Estimates from a network trained on simulations for known or invented materials (not calculations)

Calculations on Ti8SnGe2SbC4 (Cmmm) with ML-r2SCAN yield a K/G of 1.62.
Calculations on Ca2CoCu3As4 (P-4m2) with ML-r2SCAN yield an elastic modulus c12 of 63 GPa.
Calculations on Cd5Fe6O14 (Cmc21) with ML-r2SCAN shifted to the HSE06 gap yield a long-wavelength index of refraction of 2.12.
With ML-r2SCAN, we obtain for NiAg10Mo2S10 (P-3m1) a volume-normalised absorption cross-section of a small spherical particle in water over 400–700 nm of 9.6 μm²/μm³.
Calculations on Sr2RuO3 (P31m) with ML-r2SCAN yield a bulk modulus of elasticity of 96 GPa.
With ML-r2SCAN+rVV10, we obtain for LaZr2P (Immm) an interband contribution to ε2 at 2 eV of 19.5.
With ML-r2SCAN, we obtain for SrNiRhSbP (P4/nmm) an interband contribution to ε2 at 0.5 eV of 51.
Calculations on Mn3Fe3SbMo8RhO32 (C222) with ML-r2SCAN yield a ν of the strongest IR band of 668 1/cm.
Calculations on the (001) face of YSH (P4/nmm) with ML-r2SCAN yield an isotropic surface stress f (tensile positive) of 2.45 N/m.
With ML-r2SCAN, we obtain for Rh2(SeO3)3 (Pcca) a ν of the strongest IR band of 681 1/cm.
Calculations on Ge on Se's site in Y2GeSe4 (Fd-3m) with ML-DD-RSH-CAM (remark: further charges may be stable) yield a (+/0) donor level below the conduction band of 1.19 eV.
Calculations on Ca5Mg10In6Fe3 (P3m1) with ML-r2SCAN yield a mean interband ε″ (800–2500 nm) of 43.6.
Calculations on Ca2NdSbO6 (P21/c) with ML-HSE06 (remark: 4f levels left out) yield an estimated Eg^dir of 5.82 eV.
With ML-r2SCAN, we obtain for SrCo2Ga2 (I4/mmm) an interband contribution to ε2 at 1.5 eV of 25.6.
With ML-r2SCAN with HSE06 band edges, we obtain for an aluminum-for-antimony substitution in Nb2Ir2GaSb (I-42d) (remark: further charges may be stable) a (0/-) acceptor level below the conduction band of 0.93 eV.
Calculations on Ir2AuB (Cmcm) with ML-r2SCAN yield a T_Debye of 271 K.